Output of a DFT surrogate for known or invented materials.

- Cd2GaHfSe2 (space group P3m1), neutral v_Se, under selenium-rich conditions: ML-r2SCAN+rVV10 defect formation enthalpy ΔHf 3.04 eV
- Mg3Ge3Sb4Te3S22O2 (space group P-1), neutral v_Ge, under germanium-rich conditions: ML-r2SCAN defect formation enthalpy ΔHf 2.46 eV
- Mg4GeSb4S12 (space group P-1), neutral v_Ge, under germanium-rich conditions: ML-r2SCAN+rVV10 defect formation enthalpy ΔHf 2.78 eV
- RbCuZrSe3 (space group Cmcm), neutral v_Cu, under copper-rich conditions: ML-r2SCAN defect formation enthalpy ΔHf 0.58 eV